Within ML-r2SCAN with HSE06 band edges, Sr-site Li (LiSr) in orthorhombic Sr2In2O5 (Ima2) (at the allowed chemical potentials that minimize its formation energy) (remark: further charges may be stable) is found to have a defect formation energy at mid-gap of 1.22 eV.
tetragonal copper gallium sulfide (I-42d) was studied in ML-HSEsol, where its static k value equals 8.8.
Within an ML model of a dielectric-dependent hybrid with spin–orbit coupling, the BaZrxTi1−xO3 (x = 0.75)/La0.5Y0.5Ga0.25Sc0.75O3 interface on KTaO3(001) (remark: this method failed a lab check) is found to have a valence band offset ΔEv (positive if lower in La0.5Y0.5Ga0.25Sc0.75O3) of -0.19 eV.
BePd on 3C-SiC(001) was studied in ML-r2SCAN with HSE06 band edges (remark: this method failed a lab check), where its ΦBn equals 0.62 eV.
Ba2ZrO4 (I4/mmm) was studied in ML-r2SCAN+rVV10, where its directionally averaged lattice thermal conductivity κl at 300 K for a monoisotopic composition (Peierls–Boltzmann equation, r2SCAN) equals 3.9 W/(m·K).
Within ML-HSE06 with spin–orbit coupling, the In0.5Al0.5As0.9375P0.0625/InxAl1−xAs (x = 0.75) interface on InP(001) (remark: this method failed a lab check) is found to have a valence band offset ΔEv (positive if lower in In0.75Al0.25As) of -0.22 eV.
Within ML-DFT (r2SCAN), the (11-26) rhombohedral BaPa2CO4 surface (R-3m) is found to have a surface energy σ of 0.84 J/m².
Within ML-r2SCAN with HSE06 band edges, a missing O atom (VO) in orthorhombic Ba3In2TeO9 (Immm) (remark: further charges may be stable) is found to have a (+/0) charge transition level above the VBM of 1.79 eV.
Within ML-DFT (r2SCAN), rhombohedral ZnBSbO (R3m) is found to have a heat of formation of -0.71 eV per atom.
Within ML-r2SCAN with HSE06 band edges, Ba-site La (LaBa) in rhombohedral Ba7Zr(BO3)6 (R-3) (at the allowed chemical potentials that minimize its formation energy) (remark: further charges may be stable) is found to have a defect formation energy at mid-gap of -0.86 eV.
YSb on AlN(0001) was studied in ML-DFT (r2SCAN), where its interfacial energy σ equals 1.56 J/m².
Within ML-r2SCAN and r2SCAN+rVV10, tetragonal ordered AlSb0.5As0.5 (P-4m2) is found to have a static k value of 11.1.
Within ML-HSE06 with spin–orbit coupling, MgS0.25Se0.625Te0.125/Cd0.4375Mg0.5625S0.4375Se0.5625 on InP(001) (remark: this method failed a lab check) is found to have a valence band offset ΔEv (positive if lower in Cd0.4375Mg0.5625S0.4375Se0.5625) of 0.24 eV.
the Y0.5Bi0.5Sc0.5In0.5O3/BiGaO3 interface on LaGaO3(001) was studied in an ML model of a dielectric-dependent hybrid with spin–orbit coupling (remark: this method failed a lab check), where its conduction band offset ΔEc (positive if lower in Y0.5Bi0.5Sc0.5In0.5O3) equals -1.02 eV.
Within ML-DFT (r2SCAN), the (100) cubic TbCu4Fe surface (F-43m) is found to have a surface energy σ of 1.54 J/m².
triclinic VN3S2Cl2 (P-1) was studied in ML-r2SCAN+rVV10, where its heat of formation equals -0.45 eV per atom.
orthorhombic Ba2CdP2 (Ibam) was studied in ML-r2SCAN+rVV10, where its effective mass (holes) equals 0.65 m_e.
I41/amd YSi2(001) on P21/m PbTi3O7(001) was studied in ML-r2SCAN+rVV10 (remark: this method failed a lab check), where its interface separation energy equals 1.15 J/m².
amorphous Si66Al22Ti12 oxide was studied in ML-DFT (r2SCAN) (remark: a learned potential made the glass), where its energy of formation per atom equals -2.97 eV per atom.
Within ML-r2SCAN with HSE06 band edges, W on Ta's site in Sr4RhTaO8 (Cmmm) (remark: further charges may be stable) is found to have an acceptor ionization energy (0/−) of 3.06 eV.
Within ML-DFT (r2SCAN), Hf87Ca7Ir6 metallic glass (remark: a learned potential made the glass) is found to have a ΔE_form of 0.05 eV per atom.
Within ML-HSE06 with spin–orbit coupling, the AlAs1−xPx (x = 0.25)/GaP interface on Al0.1875Ga0.8125P(001) (remark: this method failed a lab check) is found to have a conduction band offset ΔEc (positive if lower in AlAs0.75P0.25) of 0.54 eV.
tetragonal Mg2Pt2Ga (P4/mbm) was studied in ML-DFT (r2SCAN), where its compression modulus equals 113 GPa.
Within ML-DFT (r2SCAN), GdVO4 (I41/a) is found to have an αV/3 at 300 K of 7.0 ×10⁻⁶ K⁻¹.